ML-r²SCAN predicts that In12 Li2 Se13 Sm2 Te9 (Pna2₁) has an ε∞ of 6.96.
ML-HSE predicts that Ba1 Dy1 O7 Ti4 (P1) has an ε∞ of 7.13.